formula	theory	remark	work of separation [J/m²]
Ni2In2S5 homobilayer	ML-r2SCAN+rVV10	this method failed a lab check	0.398
ThCu2S4 homobilayer	ML-r2SCAN+rVV10	this method failed a lab check	0.365
NaSnSbO3F(OH) homobilayer	ML-r2SCAN+rVV10	this method failed a lab check	0.518
bilayer La2PI2	ML-r2SCAN+rVV10	this method failed a lab check	0.207
RhNiTe4 homobilayer	ML-r2SCAN+rVV10	this method failed a lab check	0.743
bilayer Ta2Te3	ML-r2SCAN+rVV10	this method failed a lab check	0.352
MnSeS homobilayer	ML-r2SCAN+rVV10	this method failed a lab check	0.310
HfO3 homobilayer	ML-r2SCAN+rVV10	this method failed a lab check	0.450
ClS2 homobilayer	ML-r2SCAN+rVV10	this method failed a lab check	0.220
bilayer HfSiTe3	ML-r2SCAN+rVV10	this method failed a lab check	0.304
Co(OH)2 homobilayer	ML-r2SCAN+rVV10	this method failed a lab check	0.621
Mo2AgTe4 homobilayer	ML-r2SCAN+rVV10	this method failed a lab check	0.369
PdO2 homobilayer	ML-r2SCAN+rVV10	this method failed a lab check	0.384
BL TiSe2Br2 (SG #12)	ML-r2SCAN+rVV10	this method failed a lab check	0.228
HfGeTe4 homobilayer	ML-r2SCAN+rVV10	this method failed a lab check	0.345
bilayer Ti2PSe2	ML-r2SCAN+rVV10	this method failed a lab check	0.374